However they are worded, all statements below give machine-learned estimates of the named method's results, not calculations or measurements. Some random noise has been added.

Note that the estimated HSE06 pair stabilization energy (energy saved by combining two neutral defects into a neutral complex) for vanadium at a site normally held by Si in the first coordination shell of the N-on-Si substitution in Si is 2.3 eV.
According to estimated HSE06, the binding energy for the 1NN complex of H at an interstitial site with substitutional Sc on the Ge site in SiGe (F-43m) (remark: all defects neutral) equals 2.1 eV.
In the case of the nearest-neighbour configuration of Sb on the Ge sublattice and an interstitial Co atom in SiGe, the binding energy (energy released when two neutral defects form a neutral pair) from estimated HSE06 is 0.5 eV.
Going by estimated HSE06, the vacancy-dopant cluster binding energy (amount by which the neutral cluster lies below all its isolated neutral parts) for the ZnMg2V cluster in Ge (Fd-3m) should be about 3.3 eV.
System: W at an interstitial site next to interstitial Fe in silicon; functional: estimated HSE06; defect binding energy (pair and separate parts all uncharged, positive means bound): 1.26 eV.
For interstitial N added to a vacancy whose nearest neighbours include three Al in Ge (remark: all defects neutral), the binding energy of the added interstitial at the estimated HSE06 level of theory is 5.73 eV.
The estimated HSE06 prediction for the neutral-pair binding energy of a complex of one Ni atom in an interstitial position and Se occupying one Ge site at nearest-neighbour separation in germanium is 0.7 eV.
Our estimated HSE06 estimate of the pairing energy (isolated neutral defects minus neutral pair, positive if bound) for Cr at an interstitial site in the first coordination shell of a substitutional Ca atom in Ge is 2.1 eV.
[estimated HSE06] The pair dissociation energy (energy needed to split the neutral pair into isolated neutral defects) for one S atom in place of a host Si atom adjacent to Mn at a site normally held by Si in Si is about 2.2 eV.
Checked the estimated HSE06 neutral-pair binding energy (positive when the pair is more stable than its separate neutral parts) for an extra Ta atom between lattice sites and the Li interstitial side by side in SiGe (F-43m) and got about 0.6 eV.
In the estimated HSE06 description of the dopant-decorated vacancy Se4V in silicon, the total binding energy (neutral cluster relative to all its separate neutral parts, positive if bound) is 10.46 eV.
The estimated HSE06 binding energy (neutral pair relative to its separate neutral parts, positive if bound) for a pair of adjacent defects in silicon comprising a single Pt interstitial and Ca on a host lattice site is about 2.9 eV.
